Estimated by a model fitted to DFT

ML-r2SCAN+rVV10 run on cubic ScNiSb(110) with a tetragonal CuInSe2(101) overlayer finished: work per unit area to separate the interface into two free surfaces = 1.3 J/m2
ML-r2SCAN+rVV10 run on cubic ScAl3(100) with a tetragonal MoO2(100) overlayer finished: work per unit area to separate the interface into two free surfaces = 2.49 J/m2
ML-r2SCAN+rVV10 run on tetragonal Nb3B2(110) with a cubic TiC(100) overlayer finished: work per unit area to separate the interface into two free surfaces = 3.81 J/m2
ML-r2SCAN+rVV10 run on rhombohedral KNdTe2(0001) with a trigonal AgScSe2(10-12) overlayer finished: work per unit area to separate the interface into two free surfaces = 0.38 J/m2
ML-r2SCAN+rVV10 run on cubic HfN(100) with a hexagonal Ru(0001) overlayer finished: work per unit area to separate the interface into two free surfaces = 3.46 J/m2
ML-r2SCAN+rVV10 run on cubic Pd16S7(110) with a cubic V3Si(110) overlayer finished: work per unit area to separate the interface into two free surfaces = 4.64 J/m2
ML-r2SCAN+rVV10 run on orthorhombic SrSnO3(010) with a CrB-type NiB(010) overlayer (remark: this method failed a lab check: work of separation) finished: work per unit area to separate the interface into two free surfaces = 1.67 J/m2
ML-r2SCAN+rVV10 run on cubic LaNi2(110) with a TaN(10-10) (P-62m) overlayer finished: work per unit area to separate the interface into two free surfaces = 3.55 J/m2
ML-r2SCAN+rVV10 run on tetragonal BaSe3(101) with a fcc Cu(111) overlayer (remark: this method failed a lab check: work of separation) finished: work per unit area to separate the interface into two free surfaces = 1.14 J/m2
ML-r2SCAN+rVV10 run on hexagonal BaAg5(0001) with a trigonal Ti6O(0001) overlayer finished: work per unit area to separate the interface into two free surfaces = 3.12 J/m2
ML-r2SCAN+rVV10 run on cubic GeTe(100) with a hexagonal NbSe2(0001) overlayer (remark: this method failed a lab check: work of separation) finished: work per unit area to separate the interface into two free surfaces = 0.44 J/m2
ML-r2SCAN+rVV10 run on fcc Pd(111) with a cubic Co2MnSi(111) overlayer finished: work per unit area to separate the interface into two free surfaces = 4.22 J/m2
ML-r2SCAN+rVV10 run on orthorhombic Ba5Sb4(201) with a rock-salt InTe(100) overlayer (remark: this method failed a lab check: work of separation) finished: work per unit area to separate the interface into two free surfaces = 0.89 J/m2
ML-r2SCAN+rVV10 run on Fm-3m Pt(111) on C2/m Ni3Sn4(20-1) finished: work per unit area to separate the interface into two free surfaces = 3.2 J/m2
ML-r2SCAN+rVV10 run on tetragonal Pb2ZrTiO6(100) [perovskite (110)] with a cubic LiI(110) overlayer finished: work per unit area to separate the interface into two free surfaces = 0.83 J/m2
ML-r2SCAN+rVV10 run on cubic CdTe(100) with a hexagonal ScB2(0001) overlayer (remark: this method failed a lab check: work of separation) finished: work per unit area to separate the interface into two free surfaces = 1.99 J/m2
ML-r2SCAN+rVV10 run on cubic GaP(110) with a cubic ZrN(100) overlayer (remark: this method failed a lab check: work of separation) finished: work per unit area to separate the interface into two free surfaces = 1.3 J/m2
ML-r2SCAN+rVV10 run on hexagonal TiSe(10-10) with a tetragonal W5Si3(100) overlayer finished: work per unit area to separate the interface into two free surfaces = 1.55 J/m2
ML-r2SCAN+rVV10 run on Pm-3m LaCd(100) on P42/mnm IrO2(110) finished: work per unit area to separate the interface into two free surfaces = 4.9 J/m2
ML-r2SCAN+rVV10 run on trigonal Sc2C(10-10) with an oP10-CrB4(101) overlayer finished: work per unit area to separate the interface into two free surfaces = 2.32 J/m2
ML-r2SCAN+rVV10 run on tetragonal W5Si3(100) with a WC-type MoP(10-10) overlayer finished: work per unit area to separate the interface into two free surfaces = 2.38 J/m2
ML-r2SCAN+rVV10 run on orthorhombic BaZnF4(010) with a rhombohedral RbTbS2(10-14) overlayer finished: work per unit area to separate the interface into two free surfaces = 0.62 J/m2
ML-r2SCAN+rVV10 run on Be(0001) on WO3(010) (monoclinic tungsten trioxide structure) (remark: this method failed a lab check: a work of adhesion's change between two substrates) finished: reversible work per unit area to separate the interface into two free surfaces = 1.58 J/m2
ML-r2SCAN+rVV10 run on AgMg(110) in contact with rock salt-structured KCl(001) (remark: this method failed a lab check: a work of adhesion's change between two substrates) finished: reversible work per unit area to separate the interface into two free surfaces = 0.34 J/m2
ML-r2SCAN+rVV10 run on Fm-3m HfO2(111) on R-3m KLaTe2(0001) finished: work per unit area to separate the interface into two free surfaces = 0.26 J/m2
ML-r2SCAN+rVV10 run on Pm-3m ZrRu(111) on C2/m TiO(001) finished: work per unit area to separate the interface into two free surfaces = 3 J/m2
ML-r2SCAN+rVV10 run on R3m GeTe(11-20) on Immm Rb2PtS2(011) finished: work per unit area to separate the interface into two free surfaces = 0.35 J/m2
ML-r2SCAN+rVV10 run on AuCu3-type TmIn3(100) with a hexagonal Zn(10-10) overlayer finished: work per unit area to separate the interface into two free surfaces = 1.65 J/m2
ML-r2SCAN+rVV10 run on tetragonal BaTe2(112) with a rhombohedral RbSmSe2(10-11) overlayer finished: work per unit area to separate the interface into two free surfaces = 0.49 J/m2
ML-r2SCAN+rVV10 run on Immm Nb3B4(001) on P42/mnm RuO2(100) finished: work per unit area to separate the interface into two free surfaces = 4.83 J/m2
ML-r2SCAN+rVV10 run on pyrite-type RuTe2(111) with a trigonal CaMg2Bi2(0001) overlayer finished: work per unit area to separate the interface into two free surfaces = 1.13 J/m2
ML-r2SCAN+rVV10 run on tetragonal Dy2O2Te(102) with a tetragonal MnPd(110) overlayer (remark: this method failed a lab check: work of separation) finished: work per unit area to separate the interface into two free surfaces = 1.64 J/m2